Calculated results with some random noise added

| Compound | Case | Theory | Remark | Result |
|---|---|---|---|---|
| silicon | Au on Si's site | approximate HSE06 | at or just beyond a band edge in HSE06 | transition level above valence band (-1/-2) 1.41 eV |
| A-type La2O3 | Hf at a La site beside F on the O site | approximate HSE06 | - | energy of the -1/-2 transition above the valence band top 4.8 eV |
| bulk hexagonal BN | Si on the B sublattice and the N-on-B substitution on neighbouring sites | approximate HSE06 | the host may rearrange around N_B–Si_B(0); the host may rearrange around N_B–Si_B(-1) | transition level above valence band (0/-1) 3.94 eV |